{"formula": "MgZn3Se4", "sg": "I-42m", "xc": "ML-r2SCAN+rVV10 and r2SCAN", "total infrared intensity [km/mol]": 1524}